Q: What does ML-DFT (r2SCAN) give for Ti2La3O4N3 [I-4m2]?
A: The compression modulus is 169 GPa.

Q: What does ML-r2SCAN+rVV10 give for Cu2CdMg3Te6 [Cm]?
A: The compression modulus is 45 GPa.

Task: estimate the ML-r2SCAN+U result for TeMo31O48 [R3].
Answer: compression modulus 185 GPa

Q: What does ML-r2SCAN+U+rVV10 give for TiO7N2 [Imm2]?
A: The compression modulus is 24 GPa.

Q: What does ML-DFT (r2SCAN) give for Co5MnSc6 [Immm]?
A: The compression modulus is 89 GPa.

Task: estimate the ML-DFT (r2SCAN) result for Sn8Ag [C2/m].
Answer: compression modulus 50 GPa

Q: What does ML-DFT (r2SCAN) give for AgZnMn2 [P4/mmm]?
A: The compression modulus is 93 GPa.

Q: What does ML-DFT (r2SCAN) give for Tb5Mn12In8Fe24Co16 [Cmcm]?
A: The compression modulus is 121 GPa.

Q: What does ML-DFT (r2SCAN) give for ZrScSb2 [Pm]?
A: The compression modulus is 81 GPa.

Task: estimate the ML-DFT (r2SCAN) result for TaBiLi2O6 [R-3].
Answer: compression modulus 123 GPa

Task: estimate the ML-DFT (r2SCAN) result for BaSb2 [P312].
Answer: compression modulus 28 GPa

Task: estimate the ML-DFT (r2SCAN) result for Zn4Ca2Ge3O12 [P-1].
Answer: compression modulus 95 GPa

Q: What does ML-DFT (r2SCAN) give for Na3LiHf3SiO10 [P21/m]?
A: The compression modulus is 101 GPa.

Q: What does ML-DFT (r2SCAN) give for As4Te3Se3 [Cm]?
A: The compression modulus is 23 GPa.

Task: estimate the ML-DFT (r2SCAN) result for CuIr3Sr2Si4 [P-62m].
Answer: compression modulus 135 GPa

Task: estimate the ML-DFT (r2SCAN) result for In2Hf5B8 [R-3m].
Answer: compression modulus 166 GPa

Task: estimate the ML-DFT (r2SCAN) result for W4Ti3B8 [Immm].
Answer: compression modulus 308 GPa

Task: estimate the ML-DFT (r2SCAN) result for Pd14Fe2In5NbHf2 [P-421m].
Answer: compression modulus 162 GPa

Q: What does ML-r2SCAN+rVV10 give for HfGaSe3 [R3m]?
A: The compression modulus is 38 GPa.

Task: estimate the ML-r2SCAN+rVV10 result for MoCs2SF16 [P-3].
Answer: compression modulus 15 GPa

Task: estimate the ML-DFT (r2SCAN) result for Co8Se3S13 [R3].
Answer: compression modulus 111 GPa

Q: What does ML-DFT (r2SCAN) give for Y5Zr2Sc5N6O6 [C2/m]?
A: The compression modulus is 181 GPa.

Q: What does ML-DFT (r2SCAN) give for Pt3Pd5Sn6Ga [R-3m]?
A: The compression modulus is 127 GPa.

Task: estimate the ML-DFT (r2SCAN) result for Ga3Rh2Ni3 [P4mm].
Answer: compression modulus 202 GPa